Task: estimate the ML-hybrid DFT (HSE06) result for monoclinic RbMgFe<sub>2</sub>Cl<sub>8</sub> (C2/m).
Answer: estimated band gap 0.0 eV

Task: estimate the ML-hybrid DFT (HSE06) result for tetragonal AlGe<sub>2</sub>As (I-42d).
Answer: estimated band gap 1.1 eV

Task: estimate the ML-HSEsol result for Ba2GaSbO6 (I4/m).
Answer: estimated band gap 2.5 eV

Q: What does ML-hybrid DFT (HSE06) give for Cs2Na2CuGaS4 (Pmc21)?
A: The estimated band gap is 2.9 eV.

Task: estimate the ML-hybrid DFT (HSE06) result for Mg2AlGe2N5 (I-4).
Answer: estimated band gap 4.1 eV

Q: What does ML-hybrid DFT (HSE06) give for tetragonal Li<sub>2</sub>MgBr<sub>4</sub> (I4/mmm)?
A: The estimated band gap is 5.4 eV.

Q: What does ML-hybrid DFT (HSE06) give for rhombohedral GaAg<sub>6</sub>SbBr<sub>16</sub> (R-3m)?
A: The estimated band gap is 0.0 eV.

Task: estimate the ML-hybrid DFT (HSE06) result for rhombohedral SrCo<sub>2</sub>Sb<sub>2</sub>O<sub>7</sub> (R32).
Answer: estimated band gap 3.6 eV

Task: estimate the ML-hybrid DFT (HSE06) result for CuPdF5 (P4/nmm).
Answer: estimated band gap 0.3 eV

Task: estimate the ML-hybrid DFT (HSE06) result for hexagonal Dy<sub>3</sub>CuSiS<sub>7</sub> (P6<sub>3</sub>) (remark: 4f levels left out).
Answer: estimated band gap 2.8 eV

Q: What does ML-hybrid DFT (HSE06) give for triclinic C<sub>21</sub>H<sub>14</sub>BrClO<sub>2</sub>Se (P-1)?
A: The estimated band gap is 3.3 eV.

Q: What does ML-hybrid DFT (HSE06) give for triclinic C<sub>7</sub>H<sub>9</sub>FN<sub>2</sub>O<sub>2</sub> (P-1)?
A: The estimated band gap is 4.4 eV.

Task: estimate the ML-hybrid DFT (HSE06) result for Ba3Cd3As2Cl6 (Cmc21).
Answer: estimated band gap 2.1 eV

Q: What does ML-hybrid DFT (HSE06) give for tetragonal VCuGa<sub>2</sub> (P4/mmm)?
A: The estimated band gap is 0.0 eV.

Task: estimate the ML-hybrid DFT (HSE06) result for orthorhombic Mn<sub>3</sub>Fe<sub>8</sub>O<sub>16</sub> (Ama2).
Answer: estimated band gap 1.9 eV

Task: estimate the ML-hybrid DFT (HSE06) result for monoclinic MnV<sub>2</sub>Se<sub>3</sub>S<sub>3</sub> (C2/m).
Answer: estimated band gap 0.0 eV